Compound  Space group  Theory  Enthalpy of formation [eV per atom]
Fe<sub>4</sub>CoNi<sub>4</sub>Te  I4/m, tetragonal  ML-DFT (r2SCAN)  -0.01
ScHfCuAl3  P-3m1  ML-DFT (r2SCAN)  -0.49
BaPbSnSO<sub>6</sub>  C2/c, monoclinic  ML-hybrid DFT (HSE06)  -1.77
Co3Zn4  R-3m  ML-DFT (r2SCAN)  0.00